Surrogate-model predictions

According to ML-estimated DFT-HSE06, a pair made of a Sn-on-Si substitution and a Se-on-Si substitution in 4H-SiC (remark: shallow levels aren't counted) has an E(+/0) - E$_{VBM}$ of 2.15 eV.
According to ML-predicted DFT-HSE06, interstitial F next to interstitial Li in monoclinic ZrO2 (P21/c) (remark: shallow levels aren't counted) has an E(+/0) - E$_{VBM}$ of 1.08 eV.
According to ML-DFT-HSE06, a pair made of a Se-on-O substitution and a Li-on-Hf substitution in monoclinic HfO$_2$ (remark: shallow levels aren't counted) has an E(3+/+) - E$_{VBM}$ of 1.65 eV.